{"formula": "hexagonal CdAl5", "sg": "#191", "xc": "ML-r²SCAN+rVV10", "bulk modulus [GPa]": 80}
{"formula": "tetragonal LaOCl(001) on a half-Heusler DyNiSb(100) substrate", "xc": "ML-r²SCAN+rVV10", "remark": "this method failed a lab check", "work of separation per unit area [J m⁻²]": 0.8}
{"formula": "orthorhombic La2B2Te3Se3", "sg": "#74", "xc": "ML-HSE", "estimated energy band gap [eV]": 1.4}
{"formula": "ZnSnAlOx glass (Zn:Sn:Al = 51:28:21)", "xc": "ML-r²SCAN+rVV10", "remark": "a learned potential made the glass", "density (d) [g/cc]": 5.5}
{"formula": "In0.125Ga0.875As0.8125P0.1875/In0.9375Ga0.0625As interface, coherently strained to (001)-oriented InP", "xc": "ML-HSE06 + spin-orbit coupling", "remark": "this method failed a lab check", "valence band step from In0.9375Ga0.0625As to In0.125Ga0.875As0.8125P0.1875 [eV]": 0.0}
{"formula": "orthorhombic Sr2GeS4(0 1 0) slab", "sg": "#40", "case": "from the bulk band edges", "xc": "ML-r²SCAN+rVV10", "ionisation energy [eV]": 4.8}
{"formula": "amorphous Si52La48 oxide", "xc": "ML-r²SCAN+rVV10", "remark": "a learned potential made the glass", "formation energy per atom (E_form) [eV/atom]": -3.4}
{"formula": "tetragonal Pt2PdSb(1 1 1) slab", "sg": "#123", "xc": "ML-RPBE", "DFT-RPBE CO adsorption energy [eV]": -1.2}
{"formula": "Ca5Ge3 on a ZnO(0001) substrate", "xc": "ML-r²SCAN", "areal energy density of the interface [J m⁻²]": -2.0}
{"formula": "δ-Ni2Si(100) deposited on cubic BP(110)", "xc": "ML-r²SCAN+rVV10 with HSE06 band edges", "remark": "this method failed a lab check", "Schottky barrier height for electrons [eV]": 1.3}
{"formula": "hexagonal Y3ZnAl3Ge2", "sg": "#189", "xc": "ML-r²SCAN", "ħω_p [eV]": 3.1}
{"formula": "Ba42Ge7B3Os2Pd14", "sg": "Pnnm", "xc": "ML-r²SCAN", "ħω_p [eV]": 1.0}
{"formula": "ScN(001)/Al3Sc(111) interface", "xc": "ML-r²SCAN+rVV10", "remark": "this method failed a lab check", "interface separation energy [J m⁻²]": 1.3}
{"formula": "Sr4HfMg3Ga2N8", "sg": "P21/c", "xc": "ML-HSE", "estimated energy band gap [eV]": 3.1}
{"formula": "two-layer TaTe4I slab", "xc": "ML-r²SCAN+rVV10", "remark": "this method failed a lab check", "separation energy per unit area [J m⁻²]": 0.29}
{"formula": "Hf3P4", "sg": "Cmcm", "xc": "ML-r²SCAN", "bulk modulus [GPa]": 133}
{"formula": "monoclinic Ba4Ni7Ge8F", "sg": "#10", "xc": "ML-r²SCAN+rVV10", "shear elastic modulus [GPa]": 33}
{"formula": "orthorhombic La4Ge2N(0 1 0) slab", "sg": "#64", "xc": "ML-r²SCAN", "E_vac − E_F [eV]": 2.5}
{"formula": "Au3Se4", "sg": "R-3m", "case": "(01-12) surface", "xc": "ML-r²SCAN+rVV10", "E_vac − E_F [eV]": 5.3}
{"formula": "tetragonal Sr3Al2O6(0 0 1) slab", "sg": "#139", "xc": "ML-r²SCAN", "ionisation energy [eV]": 3.7}
{"formula": "orthorhombic Ni2V2H3(6 0 1) slab", "sg": "#55", "xc": "ML-r²SCAN", "E_vac − E_F [eV]": 4.4}
{"formula": "monolayer GaTe on Ga(010)", "xc": "ML-r²SCAN+rVV10 with HSE06 band edges", "remark": "this method failed a lab check", "Schottky barrier height for electrons [eV]": 0.7}
{"formula": "monoclinic Rb8SiMo6O24(0 1 0) slab", "sg": "#12", "case": "from the bulk band edges", "xc": "ML-HSE", "ionisation energy [eV]": 7.6}
{"formula": "cubic TiN(100) on a cubic TbHg(100) substrate", "xc": "ML-r²SCAN+rVV10", "remark": "this method failed a lab check", "work of separation per unit area [J m⁻²]": 2.1}
{"formula": "orthorhombic TlRbPb2I6", "sg": "#31", "xc": "ML-r²SCAN+rVV10", "bulk modulus [GPa]": 17}
{"formula": "monoclinic Na9Al3Te3As4", "sg": "#4", "xc": "ML-r²SCAN+rVV10", "Tr(κ_L)/3 of the isotopically pure material at 300 K (BTE, r2SCAN functional) [W/mK]": 0.6}
{"formula": "amorphous Hf45B29H26 at 2.415 g/cm³", "xc": "ML-r²SCAN+rVV10", "remark": "a learned potential made the glass", "formation energy per atom (E_form) [eV/atom]": -0.3}
{"formula": "Sr5Sc5InNi4O20", "sg": "P1", "xc": "ML-r²SCAN, quasi-harmonic to first order", "r2SCAN-calculated average linear thermal expansivity at T = 300 K [ppm/°C]": 10}
{"formula": "orthorhombic Mn3AlZn24(0 2 1) slab", "sg": "#67", "xc": "ML-RPBE", "DFT-RPBE OH adsorption energy [eV]": -0.6}
{"formula": "tetragonal AgGaS2", "sg": "#122", "case": "Ga-site Pb", "xc": "ML-DD-RSH-CAM", "remark": "further charges may be stable", "(0/+) donor level above the valence band [eV]": 1.6}
{"formula": "Al0.375Ga0.625N/In0.0625Al0.375Ga0.5625N interface, coherently strained to (0001)-oriented GaN", "xc": "ML-HSE06 + spin-orbit coupling", "remark": "this method failed a lab check", "conduction band step from Al0.375Ga0.625N to In0.0625Al0.375Ga0.5625N [eV]": -0.2}
{"formula": "orthorhombic HfSn2S4", "sg": "#55", "xc": "ML-r²SCAN", "remark": "without LO-TO splitting", "highest-frequency Γ mode without LO–TO splitting [cm⁻¹]": 327}